Learned estimates of DFT results for materials that may not exist (not simulated directly).

ML-DFT (r2SCAN) run on GaAl3Mg4Sb2N10 (space group P321, trigonal) finished: largest thickness coupling k2 = 1.5 %